Zr3YC4 (space group Pm-3m, No. 221) was studied in ML-r²SCAN, from the Fermi surface, where its direction-averaged plasma frequency equals 4.83 eV.